Rough figures, taken from calculations and perturbed at random

With approximate HSE06, we obtain for a single Si atom replacing Hf adjacent to one Ca atom in place of a host Hf atom in monoclinic HfO2 (remark: the host may rearrange around Ca_Hf–Si_Hf(0); the host may rearrange around Ca_Hf(0)) a binding energy of the neutral pair of 1.68 eV.
With approximate HSE06, we obtain for the Ga_In-F_i complex in bixbyite In2O3 (Ia-3) (remark: Ga_In–F_i can rearrange into a lower defect; F_i can rearrange into a lower defect) a neutral-state association energy of 0.62 eV.
Calculations on Nb_Au–V_Au pair in fcc Au with approximate r2SCAN yield a rate-limiting migration barrier (in all three dimensions) of 1.22 eV.
Calculations on a complex of C occupying one O site and the N-on-O substitution at nearest-neighbour separation in HfZrO4 (Pc) (an ordered alloy) with approximate HSE06 (remark: the host may rearrange around C_O–N_O(+7); C_O–N_O(+7) may not be converged; C_O–N_O(+5) may not be converged; a level of C_O–N_O may be missing) yield a transition level above valence band (+7/+5) of 0.69 eV.
With approximate r2SCAN, we obtain for interstitial Ge [+4] in YF3 (orthorhombic) a migration barrier (along [0 1 0]) of 1.91 eV.
With approximate HSE06, we obtain for the Ge_Al-Hf_Al complex in wurtzite AlN a pair binding energy for a Fermi level at the valence band's top of -0.18 eV.
Calculations on C on the Si site paired with P substituting for Si in β-Si3N4 with approximate HSE06 yield a E_B (neutral) of 1.65 eV.
With approximate HSE06, we obtain for the C_Si-V_Si complex in 4H-SiC (P63mc) (remark: C_Si–v_Si can rearrange into a lower defect; v_Si can rearrange into a lower defect) a pair binding energy (C_Si(0) + v_Si(-2) → C_Si–v_Si(-2)) of 0.36 eV.
With approximate HSE06, we obtain for a vacancy on the Si sublattice in the first coordination shell of an interstitial H atom in orthorhombic Si2N2O (remark: v_Si(-3) may not be converged; v_Si can rearrange into a lower defect) a complex binding energy, v_Si(-3) + H_i(+1) → v_Si–H_i(-2) of 4 eV.
Calculations on a C_Si substitution next to interstitial Fe in diamond cubic Si with approximate HSE06 yield a stabilization energy of the pair in C_Si(0) + Fe_i(0) → C_Si–Fe_i(0) of 0.18 eV.
Calculations on the Zr interstitial, q = +2 in BeO (wurtzite) with approximate r2SCAN (remark: If the spin changes on the way, to 2 unpaired electrons, the barrier in r2SCAN could be as low as 1.98 eV) yield a diffusion barrier (within the (0 0 1) plane) of 2.12 eV.
Calculations on a complex of substitutional Hf on the Al sublattice and a vacancy on the O site in α-Al2O3 with approximate HSE06 yield a (-1/-2) level measured from the valence band maximum of 8.01 eV.
Calculations on a vacancy on the Sn site beside a vacancy on the O site in α-SnO (P4/nmm) with approximate HSE06 yield a binding energy at E_F = the valence band's top of 1.17 eV.
With approximate HSE06, we obtain for lithium substituting for gallium paired with a Sn_Ga substitution in β-Ga2O3 (C2/m) a binding energy (positive if they attract) (Li_Ga(-1) + Sn_Ga(+1) → Li_Ga–Sn_Ga(0)) of 0.55 eV.
With approximate HSE06, we obtain for As on Ge's site next to Sb on Ge's site in rutile GeO2 a fixed-charge binding energy (q = 0) of 0.01 eV.
Calculations on As substituting for N and Al substituting for Ga side by side in α-GaN with approximate HSE06 yield a reaction energy gain for Al_Ga(0) + As_N(+1) → Al_Ga–As_N(+1) of -0.58 eV.
With approximate HSE06, we obtain for a nearest-neighbor pair of substitutional Mg on the Si sublattice and a Ga_Si substitution in low quartz (SiO2) (remark: the host may rearrange around Mg_Si(0)) a binding energy (positive if they attract) (Ga_Si(0) + Mg_Si(0) → Ga_Si–Mg_Si(0)) of 2.04 eV.
Calculations on a single Hf atom replacing Zr and Si at a site normally held by Zr side by side in monoclinic ZrO2 (P21/c) with approximate HSE06 yield an energy of the 0/-1 transition below the conduction band bottom of 0.4 eV.
With approximate HSE06, we obtain for sodium on the zinc site beside sodium substituting for zinc in wurtzite ZnO (P63mc) a transition level above valence band (-1/-2) of 0.63 eV.
Calculations on the Be_C-Si_C complex in diamond with approximate HSE06 yield a binding energy evaluated at the valence band's top of 3.01 eV.
Calculations on a Mg_Al substitution next to a V_O vacancy in rhombohedral LaAlO3 (R-3c) with approximate HSE06 yield a neutral-state association energy of 3.56 eV.
Calculations on the C_B-Si_B complex in h-BN (P63/mmc) with approximate HSE06 yield a binding energy (positive if they attract) (C_B(+1) + Si_B(0) → C_B–Si_B(+1)) of -0.01 eV.
With approximate r2SCAN, we obtain for F on interstitial sites [-1] in InP (zinc-blende) a migration enthalpy (in all three dimensions) of 0.72 eV.
With approximate HSE06, we obtain for Ga on the As site paired with Mg replacing a Ga atom in zinc-blende GaAs a charge-conserving binding energy for Ga_As(-1) + Mg_Ga(-1) → Ga_As–Mg_Ga(-2) of -0.02 eV.